Neural-network predictions (not simulated directly).

When the Sn₈Ag₄CrAs₃O₂₄ (100) surface (C2/c, #15) is calculated with ML-r2SCAN+U, the surface energy is 0.60 J/m². We ran ML-r2SCAN+rVV10 on Al₂Mg₁₅Ba₂ (R-3m, #166) and found that its shear modulus is 28.7 GPa.